These notes report only estimates from a machine-learned model of what the named methods would give, not calculations or measurements. Some random noise has been added.

If you need the relaxed work of separation (impurity left on the energetically preferred surface) for CaSnO3 (001) covered first with 9.0e14 atoms/cm² of boron and then with Ir (111) (remark: this method failed a lab check: a work of adhesion's change between two substrates), surrogate r²SCAN+rVV10 gives about 3.36 J/m2.
If you need the Eb for neutral pair from neutral constituents (positive = bound) for Na on Si's site next to P on Si's site in zinc-blende SiGe (F-43m, an ordered alloy), surrogate HSE06 gives about 1.56 eV.
Evaluating the pair binding energy for neutral pair from neutral constituents (positive means attraction) for a nearest-neighbor C(i)–Ni(i) pair in diamond cubic Si (#227) with surrogate HSE06 gives about 1.30 eV.
The table lists the surrogate r²SCAN+rVV10 film-substrate work of separation (including relaxation, with the impurity remaining on the surface where it is more stable) for a film of Ag (111) on ReB2 (11-20) with 12.7 atoms of nitrogen per square nanometre at the interface (remark: this method has passed no lab check, and failed one on pairs that react) as 1.1 J/m2.
Density functional theory with surrogate HSE06 puts the binding energy of the complex for neutral defects (energy released on pairing) for Te replacing P complexed with W at an interstitial site in 3C-GaP at -0.21 eV.
